Compound	Functional	Remark	n-type barrier height [eV]
Fm-3m holmium monosulfide (100)/R-3m boron subphosphide (01-12) interface	ML-r2SCAN+rVV10 with HSE06 band edges	this method failed a lab check; 4f levels left out	1.53
Fm-3m gold(111)/P6_3/mmc potassium antimonide (10-11) interface	ML-r2SCAN+rVV10 with HSE06 band edges	this method failed a lab check	0.10
Fm-3m yttrium dodecaboride (100)/P2_1/m titanium trisulfide (001) interface	ML-r2SCAN+rVV10 with HSE06 band edges	this method failed a lab check	0.18
Pm-3m ScAl3(111) on Pnma SrCaGe(001)	ML-r2SCAN+rVV10 with HSE06 band edges	this method failed a lab check	0.55
I4/mmm molybdenum disilicide (001)/Ibam silicon diselenide (010) interface	ML-r2SCAN+rVV10 with HSE06 band edges	this method failed a lab check	0.60
Fm-3m Cu(110) on I4/mmm CsAuCl3(001)	ML-r2SCAN+rVV10 with HSE06 band edges	this method failed a lab check	0.02
I4/mmm molybdenum disilicide (001)/Fm-3m sodium iodide (100) interface, lattice match 2	ML-r2SCAN+rVV10 with HSE06 band edges	this method failed a lab check	2.44
P63/mmc Pt2Si3(0001) on Pn-3m SiC2N4(111)	ML-r2SCAN+rVV10 with HSE06 band edges	this method failed a lab check	2.64
Fm-3m Al(111) on I4/mmm Na4OI2(001), fit 2	ML-r2SCAN+rVV10 with HSE06 band edges	this method failed a lab check	1.98
Pm-3m ScPd3(110)/I4/mmm Sr3Ti2O7(001) interface	ML-r2SCAN+rVV10 with HSE06 band edges	this method failed a lab check	0.20
Fm-3m rhodium(100)/Pnma dicalcium silicide (001) interface	ML-r2SCAN+rVV10 with HSE06 band edges	this method failed a lab check	0.55
Pm-3m PrHg(110) on P63mc AlN(10-10)	ML-r2SCAN+rVV10 with HSE06 band edges	this method failed a lab check; 4f levels left out	2.62